Estimates from a network trained on simulations for known or invented materials (not calculations):

monoclinic Pb3Ga2(PO4)4 (P21/c) / ML-r²SCAN+U / G 42 GPa
rhombohedral Cs2KSnSb2Se4S2 (R3m) / ML-r2SCAN / formation energy from the elements -0.8 eV/atom